Machine-learning estimates, not calculations

At the ML-predicted r²SCAN level, V_C-mediated In_C diffusion in SiC (silicon carbide) (space group P6₃mc, no. 186) (4H, singly negative) shows a migration barrier of 5.31 eV. According to surrogate r²SCAN, V_O-mediated P_O diffusion in Ga₂O₃ (gallium(III) oxide) (space group C2/m, no. 12) (β-phase, triply positive) has a migration barrier of 2.2 eV. At the surrogate HSE06 level, a Te–Y defect pair (Te_O–Y_Ge) in rutile germania shows an association energy for Te_O[0] + Y_Ge[1-] → (Te_O-Y_Ge)[1-] (positive if bound) of 0.27 eV. At the estimated HSE06 level, a Hf–Co defect pair (Hf_Ga–Coᵢ) in wurtzite gallium(III) nitride (remark: shallow levels aren't counted) shows a (1+/2+) thermodynamic transition level above the valence band edge of 3.08 eV.